- Ca2(AsO4)I [Pbcm, orthorhombic]: ML-HSE electronic dielectric constant 3.3
- KLaTeS [C2/c]: ML-r²SCAN r2SCAN-calculated ε_inf 5.2
- ErCuS2 [Pnma, orthorhombic]: ML-r²SCAN electronic dielectric constant 7.1
- BaMgSiTe4 [I-4, tetragonal]: ML-r²SCAN r2SCAN-calculated ε_inf 6.4
- KCa(CO3)I [P-62m, hexagonal]: ML-r²SCAN electronic dielectric constant 2.8
- Sr4MgZn2CdSe7S [Cc, monoclinic]: ML-r²SCAN electronic dielectric constant 5.4
- BaMo2O4(SbO4)2 [P21/c]: ML-r²SCAN electronic dielectric constant 3.9
- Si3As2O9 [P63/m]: ML-r²SCAN r2SCAN-calculated ε_inf 2.8